Estimated by a model fitted to DFT

[estimated HSE06] anatase titanium dioxide (#141), Ge-for-Ti substitution next to an interstitial Co atom (remark: shallow levels aren't counted): transition level ε(3+/2+) measured from the VBM = 1.48 eV
[estimated HSE06] ordered Hf₀.₅Zr₀.₅O₂ (#7), Li-for-Hf substitution next to an O-site vacancy, an ordered alloy (remark: shallow levels aren't counted): transition level ε(2+/+) measured from the VBM = 0.81 eV
[estimated HSE06] α-aluminum oxide, C-for-Al substitution next to a Sn-for-Al substitution (remark: shallow levels aren't counted): transition level ε(+/0) measured from the VBM = 4.43 eV
[ML-predicted HSE06] cubic zinc telluride, interstitial Cu atom next to a Te interstitial (remark: shallow levels aren't counted): transition level ε(+/-) measured from the VBM = 1.88 eV
[surrogate HSE06] wurtzite aluminum nitride (#186), C-for-Al substitution next to a Mn-for-Al substitution (remark: shallow levels aren't counted): transition level ε(3+/2+) measured from the VBM = 0.4 eV
[ML-HSE06] rutile GeO2 (P42/mnm), F on O's site next to interstitial Fe (remark: shallow levels aren't counted): transition level ε(4+/3+) measured from the VBM = 0.33 eV
[estimated HSE06] InGaZnO4 (P2/m), Cd on Ga's site next to Hf on Zn's site, an ordered alloy (remark: shallow levels aren't counted): transition level ε(2+/+) measured from the VBM = 0.06 eV
[ML-HSE06] diamond cubic silicon (#227), substitutional As next to an interstitial Na atom (remark: shallow levels aren't counted): transition level ε(2+/0) measured from the VBM = 0.87 eV
[estimated HSE06] bixbyite indium(III) oxide (#206), La-for-In substitution next to a Zr-for-In substitution (remark: shallow levels aren't counted): transition level ε(2+/+) measured from the VBM = 0.13 eV
[ML-estimated HSE06] zinc-blende InP (F-43m), Ga on In's site next to Ni on In's site (remark: shallow levels aren't counted): transition level ε(+/0) measured from the VBM = 0.06 eV
[ML-HSE06] C (Fd-3m), Al on C's site next to F on C's site (remark: shallow levels aren't counted): transition level ε(2-/3-) measured from the VBM = 5.14 eV
[ML-estimated HSE06] 2H-tungsten disulfide (#194), As-for-S substitution next to a Cd-for-W substitution (remark: shallow levels aren't counted): transition level ε(-/2-) measured from the VBM = 0.96 eV
[ML-HSE06] alpha-gallium nitride, Sc-for-Ga substitution next to a Ta-for-Ga substitution (remark: shallow levels aren't counted): transition level ε(2+/+) measured from the VBM = 2.44 eV
[estimated HSE06] diamond-cubic germanium (#227), substitutional N next to an interstitial Be atom (remark: shallow levels aren't counted): transition level ε(+/-) measured from the VBM = 0.58 eV
[ML-HSE06] zincblende gallium phosphide (#216), Mg-for-Ga substitution next to a Ga-site vacancy (remark: shallow levels aren't counted): transition level ε(3-/4-) measured from the VBM = 1.67 eV
[estimated HSE06] 2H-tungsten diselenide, F-for-Se substitution next to a F-for-Se substitution (remark: shallow levels aren't counted): transition level ε(2+/+) measured from the VBM = 0.5 eV
[ML-estimated HSE06] cubic boron nitride, In-for-B substitution next to an interstitial Co atom (remark: shallow levels aren't counted): transition level ε(0/-) measured from the VBM = 4.9 eV
[ML-predicted HSE06] cubic zinc selenide, Al-for-Zn substitution next to a C-for-Se substitution (remark: shallow levels aren't counted): transition level ε(0/-) measured from the VBM = 0.58 eV
[ML-estimated HSE06] 3C-silicon carbide (#216), O-for-C substitution next to a S-for-C substitution (remark: shallow levels aren't counted): transition level ε(2+/+) measured from the VBM = 2.18 eV
[ML-estimated HSE06] monoclinic ZrO2 (P21/c), As on O's site next to interstitial Co (remark: shallow levels aren't counted): transition level ε(+/0) measured from the VBM = 3.02 eV
[estimated HSE06] rutile tin dioxide (#136), Mg-for-Sn substitution next to a Te-for-O substitution (remark: shallow levels aren't counted): transition level ε(4+/2+) measured from the VBM = 0.98 eV
[estimated HSE06] m-hafnia, W-for-Hf substitution next to an interstitial Cr atom (remark: shallow levels aren't counted): transition level ε(5+/4+) measured from the VBM = 1.64 eV
[surrogate HSE06] cubic scandia (#206), Al-for-Sc substitution next to a Cl-for-O substitution (remark: shallow levels aren't counted): transition level ε(4+/3+) measured from the VBM = 0 eV
[ML-HSE06] hexagonal La2O3 (P-3m1), Be on La's site next to Mn on La's site (remark: shallow levels aren't counted): transition level ε(2+/+) measured from the VBM = 0.97 eV